Formula, Symmetry, System, Method, Result
CaLaPO, P1, calculated at 300 K, ML-r2SCAN+rVV10, lattice contribution to thermal conductivity in the isotopically pure limit 3.6 W m-1 K-1
Al2H3F3, R32, temperature: 300, ML-DFT-r2SCAN, "Tr(κL)/3 of the isotopically pure material at 300 K (BTE, r2SCAN functional) 21.1 W m-1 K-1"
Li3V5O8 (lithium vanadium oxide), C2/m, calculated at 300 K, ML-r2SCAN+U, lattice contribution to thermal conductivity in the isotopically pure limit 9.9 W m-1 K-1
H24C26N2Cl4O3, P2_1, -, ML-DFT-r2SCAN, "Tr(κL)/3 of the isotopically pure material at 300 K (BTE, r2SCAN functional) 1.09 W m-1 K-1"
Fr2NiP2 (francium nickel phosphide), Cmcm, calculated at 300 K, ML-r2SCAN+rVV10, lattice contribution to thermal conductivity in the isotopically pure limit 1.01 W m-1 K-1
Rb2PtTeO5, Cmcm, -, ML-DFT-r2SCAN, "Tr(κL)/3 of the isotopically pure material at 300 K (BTE, r2SCAN functional) 3.14 W m-1 K-1"
Ga2ThO5, Pnma, at 300 K, ML-DFT-r2SCAN, lattice contribution to thermal conductivity in the isotopically pure limit 4.0 W m-1 K-1
CuAs2, Pca21, -, ML-DFT-r2SCAN, "Tr(κL)/3 of the isotopically pure material at 300 K (BTE, r2SCAN functional) 1.68 W m-1 K-1"
Li2CdGeS4, I-4, -, ML-DFT-r2SCAN, "Tr(κL)/3 of the isotopically pure material at 300 K (BTE, r2SCAN functional) 5.7 W m-1 K-1"
CaTeSe, Cc, calculated at 300 K, ML-r2SCAN+rVV10, lattice contribution to thermal conductivity in the isotopically pure limit 1.05 W m-1 K-1
K2Ba2O3, R-3m, at 300 K, ML-r2SCAN+U, lattice contribution to thermal conductivity in the isotopically pure limit 1.96 W m-1 K-1
ClIr2P2, P3_221, temperature: 300, ML-DFT-r2SCAN, "Tr(κL)/3 of the isotopically pure material at 300 K (BTE, r2SCAN functional) 7.4 W m-1 K-1"
ordered Ga0.75Al0.25P, I-42m, temperature: 300, ML-r2SCAN+rVV10, "Tr(κL)/3 of the isotopically pure material at 300 K (BTE, r2SCAN functional) 61 W m-1 K-1"
YTa2O5N, P2_1, calculated at 300 K, ML-DFT-r2SCAN, lattice contribution to thermal conductivity in the isotopically pure limit 4.6 W m-1 K-1
CsBeBr3 (cesium beryllium bromide), P6_3/mmc, calculated at 300 K, ML-r2SCAN+rVV10, lattice contribution to thermal conductivity in the isotopically pure limit 0.82 W m-1 K-1
AgGe2AsS6, C2/c, -, ML-r2SCAN+rVV10, "Tr(κL)/3 of the isotopically pure material at 300 K (BTE, r2SCAN functional) 0.77 W m-1 K-1"
Ba2HBr2F, P4/nmm, calculated at 300 K, ML-DFT-r2SCAN, lattice contribution to thermal conductivity in the isotopically pure limit 2.13 W m-1 K-1
SnSi2As3, C2/m, at 300 K, ML-r2SCAN+rVV10, lattice contribution to thermal conductivity in the isotopically pure limit 15.0 W m-1 K-1
AgScAl4S8 (silver scandium aluminum sulfide), P-42m, calculated at 300 K, ML-DFT-r2SCAN, lattice contribution to thermal conductivity in the isotopically pure limit 2.83 W m-1 K-1
Ga5Sb3Se2S, Pmm2, calculated at 300 K, ML-DFT-r2SCAN, lattice contribution to thermal conductivity in the isotopically pure limit 6.6 W m-1 K-1
Zn2Ge3O8, P-1, calculated at 300 K, ML-r2SCAN+U, lattice contribution to thermal conductivity in the isotopically pure limit 9.7 W m-1 K-1
Sr2Nd2O5, P-1, at 300 K, ML-r2SCAN+U, lattice contribution to thermal conductivity in the isotopically pure limit 3.3 W m-1 K-1
LiSc3Ge2O8F2, C2/c, -, ML-DFT-r2SCAN, "Tr(κL)/3 of the isotopically pure material at 300 K (BTE, r2SCAN functional) 4.0 W m-1 K-1"
ThTa2Hg4W2O17, Cm, calculated at 300 K, ML-DFT-r2SCAN, lattice contribution to thermal conductivity in the isotopically pure limit 1.58 W m-1 K-1